Values estimated by a neural network (not calculations).

Q: What does ML-r2SCAN give for La$_2$Ru$_4$Zn$_3$In (P$\bar{3}$m1, #164)?
A: The intensity reflection coefficient at 633 nm is 61.8 %.

Q: What does ML-r2SCAN give for Rh$_5$IrPt$_6$ (P$\bar{3}$m1, #164)?
A: The intensity reflection coefficient at 633 nm is 80.2 %.

Task: estimate the ML-r2SCAN result for Sr$_{11}$Ca$_3$ (Immm, #71).
Answer: intensity reflection coefficient at 633 nm 72.9 %

Task: estimate the ML-r2SCAN result for TiCr$_{15}$Ga$_6$Sn$_2$ (P$\bar{3}$, #147).
Answer: intensity reflection coefficient at 633 nm 52.0 %

Q: What does ML-r2SCAN give for ScCo2Ni2N (C2)?
A: The intensity reflection coefficient at 633 nm is 55.2 %.

Task: estimate the ML-r2SCAN result for Hf$_4$AgRh$_3$ (P4/mmm, #123).
Answer: intensity reflection coefficient at 633 nm 58.4 %

Task: estimate the ML-r2SCAN result for ScFe$_2$B$_4$ (Immm, #71).
Answer: intensity reflection coefficient at 633 nm 51.8 %

Q: What does ML-r2SCAN give for Sr3Au2Pd2 (C2/m)?
A: The intensity reflection coefficient at 633 nm is 46.8 %.

Q: What does ML-r2SCAN give for Ca$_2$Zn$_5$Ga$_9$ (Amm2, #38)?
A: The intensity reflection coefficient at 633 nm is 72.1 %.

Task: estimate the ML-r2SCAN result for Zr$_3$HgC$_2$Sb$_2$ (R$\bar{3}$m, #166).
Answer: intensity reflection coefficient at 633 nm 51.4 %

Task: estimate the ML-r2SCAN result for Sr$_{11}$Zr$_3$Al$_6$In$_2$Ni$_3$Ir$_6$ (Pm, #6).
Answer: intensity reflection coefficient at 633 nm 49.1 %

Q: What does ML-r²SCAN+rVV10 give for CsAuNi2Se4 (I-42m)?
A: The intensity reflection coefficient at 633 nm is 39.2 %.

Task: estimate the ML-r2SCAN result for CaAu$_2$Ge$_2$ (I4/mmm, #139).
Answer: intensity reflection coefficient at 633 nm 41.2 %

Q: What does ML-r2SCAN give for Ti$_3$Ni$_3$N (Cmcm, #63)?
A: The intensity reflection coefficient at 633 nm is 55.3 %.

Task: estimate the ML-r2SCAN result for Cu$_5$AgZn$_6$ (Cmmm, #65).
Answer: intensity reflection coefficient at 633 nm 87.5 %

Q: What does ML-r2SCAN give for Sc$_3$HfSi$_8$ (Pmm2, #25)?
A: The intensity reflection coefficient at 633 nm is 54.8 %.

Task: estimate the ML-r2SCAN result for CaPt$_2$Zn$_9$ (I4$_1$/amd, #141).
Answer: intensity reflection coefficient at 633 nm 68.7 %

Task: estimate the ML-r2SCAN result for MnPd (P-3).
Answer: intensity reflection coefficient at 633 nm 58.2 %

Task: estimate the ML-r2SCAN result for EuTiSe3 (I4/mcm).
Answer: intensity reflection coefficient at 633 nm 33.6 %

Task: estimate the ML-r2SCAN result for Hf2V5Ir8Rh5 (P4/mmm).
Answer: intensity reflection coefficient at 633 nm 62.9 %

Q: What does ML-r2SCAN give for LaMg$_8$SnPdPt (Cmm2, #35)?
A: The intensity reflection coefficient at 633 nm is 64.3 %.

Q: What does ML-r2SCAN give for PrPdLa (P$\bar{6}$m2, #187)?
A: The intensity reflection coefficient at 633 nm is 60.0 %.

Q: What does ML-r2SCAN give for Sr$_2$Pd$_6$GaP (R$\bar{3}$m, #166)?
A: The intensity reflection coefficient at 633 nm is 49.9 %.

Task: estimate the ML-r2SCAN result for V$_6$Si$_3$RuAu$_6$ (P2/c, #13).
Answer: intensity reflection coefficient at 633 nm 55.8 %

Q: What does ML-r2SCAN give for In5Mg2Ag (Pbam)?
A: The intensity reflection coefficient at 633 nm is 88.3 %.

Q: What does ML-r2SCAN give for Ta$_5$Nb$_6$Mo (Cmmm, #65)?
A: The intensity reflection coefficient at 633 nm is 51.6 %.

Task: estimate the ML-r2SCAN result for IrPt$_2$RhP$_4$ (P$\bar{6}$m2, #187).
Answer: intensity reflection coefficient at 633 nm 47.0 %

Task: estimate the ML-r2SCAN result for Ca$_2$Pt$_2$As (Fdd2, #43).
Answer: intensity reflection coefficient at 633 nm 46.5 %

Q: What does ML-r2SCAN give for Sc$_{39}$Mn$_2$Ni$_6$AgPd$_9$ (P$\bar{4}$m2, #115)?
A: The intensity reflection coefficient at 633 nm is 53.8 %.

Task: estimate the ML-r2SCAN result for LaPd$_3$H$_6$ (R3, #146).
Answer: intensity reflection coefficient at 633 nm 36.3 %

Task: estimate the ML-r2SCAN result for Y5InSi4Pd2Ru2 (P-3m1).
Answer: intensity reflection coefficient at 633 nm 48.8 %

Task: estimate the ML-r2SCAN result for Ca$_3$Ni$_2$Si$_3$ (Cmcm, #63).
Answer: intensity reflection coefficient at 633 nm 48.2 %